ML-r²SCAN with HSE06 band edges predicts that a strontium-on-tellurium antisite (Sr_Te) in triclinic N₂OSrTe [P1, #1] (remark: further charges may be stable) has a (-/0) thermodynamic transition level above the valence band edge of 1.05 eV.